Surrogate-model predictions

La2O3 (space group P-3m1), interstitial tantalum diffusion, hexagonal, charge +5
functional: estimated HSE06
long-range migration barrier: 1.77 eV

SiC (space group F-43m), C-site Hf with an adjacent C vacancy in charge state 0, 3C
functional: ML-HSE06
migration enthalpy: 5.46 eV

GeO2 (space group P42/mnm), migration of interstitial barium, rutile, charge +2
functional: ML-r2SCAN
kinetic barrier to long-range diffusion: 1.41 eV

ZrO2 (space group P21/c), Ru migration by the interstitial mechanism, monoclinic, charge +2
functional: surrogate r2SCAN
migration barrier: 3.32 eV